Calculated results with some random noise added

With approximate DFT-HSE06, we obtain for interstitial Si diffusion in zinc-blende GaAs (space group No. 216) (2+ charge state) a migration barrier (in all three dimensions) of 0.87 eV.

With approximate DFT-HSE06, we obtain for C on P's site next to Zn on In's site in zinc-blende InP (space group F-43m) (remark: C_P–Zn_In(+2) can rearrange into a lower defect; the host may rearrange around C_P–Zn_In(+2)) a binding energy (positive if they attract) (Fermi level at the valence band's top) of 0.45 eV.

Calculations on migration of the Bi$_\text{Si}$–V$_\text{Si}$ pair in 4H-SiC (space group No. 186) (2- charge state, unpaired electrons: 1) with approximate DFT-HSE06 yield a migration barrier (within the (0 0 1) plane) of 3.38 eV.

Calculations on Si on the Hf site adjacent to Si on the Hf site in zircon-type HfSiO$_{4}$ with approximate DFT-HSE06 yield a binding energy (positive if they attract) (between neutral defects) of 0.52 eV.

With approximate DFT-HSE06, we obtain for F on O's site next to Ti on Zr's site in monoclinic ZrO2 (space group P21/c) a transition level above valence band (0/-1) of 4.61 eV.

With approximate DFT-HSE06, we obtain for a S-on-N substitution adjacent to a Ca-on-Al substitution in wurtzite AlN a binding energy (positive if they attract) (Ca_Al(+1) + S_N(+1) → Ca_Al–S_N(+2)) of 0.12 eV.

With approximate DFT-HSE06, we obtain for a Ti-on-Hf substitution adjacent to a Sr-on-Hf substitution in monoclinic HfO$_{2}$ (space group No. 14) a binding energy (positive if they attract) (Sr_Hf(-2) + Ti_Hf(-1) → Sr_Hf–Ti_Hf(-3)) of -0.24 eV.

Calculations on a N-on-O substitution adjacent to a Fe-on-Ga substitution in monoclinic Ga$_{2}$O$_{3}$ with approximate DFT-HSE06 yield a binding energy (positive if they attract) (between neutral defects) of 0.69 eV.

Calculations on Li in an interstitial position adjacent to a Ga substitutional in diamond cubic Si with approximate DFT-HSE06 yield a binding energy (positive if they attract) (Fermi level at the conduction band's bottom) of 0.88 eV.

Calculations on Ge migration by the interstitial mechanism in BN (space group P63/mmc) (hexagonal, charge 0, unpaired electrons: 2) with approximate DFT-r2SCAN yield a migration barrier (within the (0 0 1) plane) of 0.26 eV.

With approximate DFT-r2SCAN, we obtain for Co migration by the vacancy mechanism in ZrN (space group Fm-3m) (rock-salt, on Zr's site, paired with a vacancy of Zr) (remark: The lowest form has the vacancy as far from the guest as the definition allows, so they may repel, and be kept together only by the definition) a migration barrier (in all three dimensions) of 3.04 eV.

Calculations on a Sn substitutional adjacent to a B substitutional in C (space group No. 227) with approximate DFT-HSE06 yield a binding energy (positive if they attract) (B_C(-1) + Sn_C(0) + h⁺ → B_C–Sn_C(0)) of 1.27 eV.

With approximate DFT-r2SCAN, we obtain for interstitial Fe diffusion in rhombohedral YOF (space group No. 166) (1+ charge state, unpaired electrons: 3) a migration barrier (within the (0 0 1) plane) of 2.65 eV.

With approximate DFT-HSE06, we obtain for an oxygen–indium divacancy in c-In$_{2}$O$_{3}$ a binding energy (positive if they attract) (Fermi level at the conduction band's bottom) of 2.82 eV.

Calculations on a Sb-on-Si substitution adjacent to a B-on-Ge substitution in zinc-blende SiGe (space group No. 216) (long-range-ordered alloy) with approximate DFT-HSE06 yield a binding energy (positive if they attract) (B_Ge(-1) + Sb_Si(+1) → B_Ge–Sb_Si(0)) of 0.6 eV.

With approximate DFT-HSE06, we obtain for a F-on-N substitution adjacent to an As-on-N substitution in wurtzite GaN a transition level above valence band (+2/0) of 1.96 eV.

With approximate DFT-HSE06, we obtain for a S-on-O substitution adjacent to a Hf-on-Si substitution in quartz (SiO$_{2}$) (space group No. 154) (remark: the host may rearrange around Hf_Si–S_O(+2); S_O(+2) may not be converged; the host may rearrange around S_O(+2)) a binding energy (positive if they attract) (Hf_Si(0) + S_O(+2) → Hf_Si–S_O(+2)) of 1.27 eV.

With approximate DFT-HSE06, we obtain for a Li-on-Mg substitution in B1 MgO a transition level below conduction band (0/-1) of 6.06 eV.

Calculations on Mg on Ga's site next to a vacancy of Ga in zinc-blende GaP (space group F-43m) with approximate DFT-HSE06 (remark: Mg_Ga–v_Ga can rearrange into a lower defect) yield a transition level above valence band (-2/-3) of 1.42 eV.

With approximate DFT-r2SCAN, we obtain for interstitial F diffusion in C54 TiSi$_{2}$ (space group No. 70) a migration barrier (along [3 0 -1]) of 0.15 eV.

With approximate DFT-HSE06, we obtain for the O vacancy adjacent to a N-on-O substitution in HfZrO$_{4}$ (space group No. 7) (long-range-ordered alloy) (remark: a level of N_O–v_O may be missing) a transition level above valence band (+3/+1) of 1.38 eV.

Calculations on Hf on Al's site next to a vacancy of Al in θ-Al2O3 (space group C2/m) with approximate DFT-HSE06 yield a transition level above valence band (-1/-2) of 2.19 eV.

With approximate DFT-HSE06, we obtain for H in an interstitial position adjacent to a Nb-on-Ti substitution in rutile (TiO$_{2}$) (remark: sensitive to the host's soft mode) a transition level above valence band (+2/0) of 3.11 eV.

Calculations on a N-on-S substitution adjacent to a F-on-S substitution in molybdenite (MoS$_{2}$) (space group No. 194) with approximate DFT-HSE06 yield a binding energy (positive if they attract) (F_S(0) + N_S(-1) → F_S–N_S(-1)) of 0.7 eV.